ML-r2SCAN+rVV10 with HSE06 band edges gives a H interstitial in rhombohedral ZrS₂ in No. 166 (in the growth environment that most promotes this defect) (remark: further charges may be stable) a formation energy with Fermi level at valence band top (charge +1) of -0.09 eV. ML-r2SCAN meta-GGA gives cubic Pt₅Fe₂₄VNb₉ in No. 216 a cohesive energy of 5.39 eV/atom. ML-r2SCAN meta-GGA predicts that hexagonal Nb₂HfN₃ in No. 194 has a volume of 11.1 Å³ per atom. ML-r2SCAN meta-GGA predicts that Sr2GaIn2 in C2/m has a states at the Fermi level of 0.425 per eV per atom. ML-r2SCAN+rVV10 shifted to the HSE06 gap predicts that triclinic Cs₅Sb₂TeAu₅ in No. 2 has an efficiency of an ideal solar cell 0.5 μm thick by direct absorption of 23.2 %. ML-r2SCAN+U predicts that rhombohedral CoBiO₃ in No. 148 has a predicted least direct gap of 2.33 eV. ML-r2SCAN meta-GGA predicts that BaBeSe2 in I-42d (at 300 K) has a median lifetime (heat carriers) of 7.8 ps. ML-r2SCAN + SOC predicts that triclinic C₁₅F₁₅Br₂Cu₂W₃O₃ in No. 2 has a valence spin splitting of 0.00 meV. ML-r2SCAN+rVV10 with HSE06 band edges predicts that a Fm3̄m lead selenide (100)/R3m indium monoselenide (0001) junction has a conduction offset (film less substrate) of 0.36 eV. ML-r2SCAN+rVV10 predicts that monoclinic Ga₂UO₆ in No. 15 (absolute temperature 300 K) has a heat capacity weighted anharmonic linewidth percent of frequency of 2.77. ML-r2SCAN meta-GGA predicts that trigonal BeCdSe₂ in No. 156 (absolute temperature 300 K) has a tunnelling percent of conductivity of 0.4. ML-r2SCAN meta-GGA predicts that orthorhombic In₄Pd₄Y₃ in No. 71 has an interband ε2 (1.25 eV) of 27.0.